Machine-learning estimates, not calculations

3C-SiC (space group F-43m), Al_Si-N_C pair by ML-HSE06 => binding energy associated with Al_Si(-1) + N_C(+1) → Al_Si–N_C(0) 0.95 eV
HfZrO4 (space group Pc), complex of I replacing an O atom and In substituting for Hf, an ordered alloy by ML-HSE06 => binding energy associated with I_O(+5) + In_Hf(+1) → I_O–In_Hf(+6) 1.62 eV
HfO2 (space group Pca21), Na in place of one Hf atom beside Fe on the Hf site by estimated HSE06 => energy gain upon Fe_Hf(-1) + Na_Hf(-1) → Fe_Hf–Na_Hf(-2) 0.53 eV
bulk hexagonal BN, complex of tin replacing a boron atom and tin in place of one boron atom by surrogate HSE06 => charge-conserving binding energy for Sn_B(+1) + Sn_B(+1) → Sn_B–Sn_B(+2) -1.19 eV
wurtzite AlN, lithium at an aluminum site next to substitutional tungsten on the aluminum sublattice by estimated HSE06 => binding energy with pair and constituents neutral 5.78 eV
rhombohedral LaAlO3, nearest-neighbor pair of a H_i interstitial and Mg at a La site by ML-predicted HSE06 => binding energy (positive if they attract) (Mg_La(-1) + H_i(+1) → Mg_La–H_i(0)) 0.84 eV
α-Al2O3 (space group R-3c), La on Al's site next to P on O's site by surrogate HSE06 => fixed-charge binding energy for La_Al(0) + P_O(+3) → La_Al–P_O(+3) 1.96 eV
diamond cubic Si (space group Fd-3m), Fe_i defect directly beside O at an interstitial site by ML-predicted HSE06 => binding energy (positive if they attract) (between neutral defects) 0.43 eV
β-Ga2O3, As_O-K_i pair by estimated HSE06 => neutral complex dissociation energy 2.11 eV
zinc-blende GaSb, Sn on Ga's site next to a vacancy of Sb by ML-predicted HSE06 => binding energy (attraction positive) for Sn_Ga(+1) + v_Sb(-1) + e⁻ → Sn_Ga–v_Sb(-1) 1.12 eV
InGaZnO4 (space group P2/m), Cd_Ga substitution next to a Ti_Ga substitution, an ordered alloy by ML-HSE06 => Fermi-level-dependent binding energy at the conduction band's bottom 0.52 eV
fluorite CaF2, one Mg atom in place of a host Ca atom paired with N occupying one F site at nearest-neighbour distance by ML-predicted HSE06 => binding energy for Mg_Ca(0) + N_F(+1) → Mg_Ca–N_F(+1) 0.61 eV
zinc-blende GaP (space group F-43m), H_i defect directly beside Ta occupying one Ga site by surrogate HSE06 => binding energy (positive if they attract) (Ta_Ga(+1) + H_i(-1) → Ta_Ga–H_i(0)) 1.14 eV
alpha-quartz SiO2 (space group P3221), Al_Si-Ga_O pair by ML-predicted HSE06 => energy lowering upon pairing, Al_Si(-1) + Ga_O(+3) → Al_Si–Ga_O(+2) 3.91 eV
Ge-I, B_Ge-Fe_Ge pair by ML-predicted HSE06 => binding energy for B_Ge(-1) + Fe_Ge(0) → B_Ge–Fe_Ge(-1) 0.04 eV
α-GaN, extra C atom between lattice sites adjacent to Mg occupying one Ga site by ML-estimated HSE06 => complex binding energy for total charge -1 0.51 eV
monoclinic ZrO2, Te on O's site next to interstitial Cr by estimated HSE06 => binding energy (positive if they attract) (Te_O(0) + Cr_i(+1) → Te_O–Cr_i(+1)) 0.49 eV